Surrogate-model predictions

Pm-3m HoRh(111) on Pbcn CaB2O4(001) / ML-predicted r2SCAN+rVV10 (remark: this method failed a lab check: work of separation) / work of separation 1.03 J/m²
film of CuS(0001) on Rh(110) / ML-predicted r2SCAN+rVV10 / work of separation 2.75 J/m²
film of orthorhombic BaTiO₃(100) on CuScO₂(112̄2) / ML-predicted r2SCAN+rVV10 / work of separation 2.31 J/m²
film of ZrMo₂(111) on Rh(100) / ML-predicted r2SCAN+rVV10 / work of separation 5.99 J/m²
Fm-3m ErSb(100) on Fm-3m Ni(100) / ML-predicted r2SCAN+rVV10 / work of separation 2.62 J/m²
film of Pm(0001) on LuNbO₄(221̄) / ML-predicted r2SCAN+rVV10 (remark: this method failed a lab check: work of separation) / work of separation 1.9 J/m²
P63/mmc Ta4AlC3(0001) on P63/mmc MnAs(10-11) / ML-predicted r2SCAN+rVV10 / work of separation 3.46 J/m²
I41/a BaAu2O4(101) on Pnnm RuSb2(010) / ML-predicted r2SCAN+rVV10 / work of separation 1.5 J/m²
film of Ag(111) on Nd₂O₂Se(0001) / ML-predicted r2SCAN+rVV10 (remark: this method failed a lab check: work of separation) / work of separation 0.83 J/m²
film of AlTi₄N₃(0001) on c-BN(111)A / ML-predicted r2SCAN+rVV10 (remark: this method failed a lab check: work of separation) / work of separation 4.71 J/m²
film of Pd(100) on ZnTe(100) / ML-predicted r2SCAN+rVV10 (remark: this method failed a lab check: work of separation) / work of separation 2.34 J/m²
P4132 Nb3Al2C(110) on Fm-3m Ni(110) / ML-predicted r2SCAN+rVV10 / work of separation 4.53 J/m²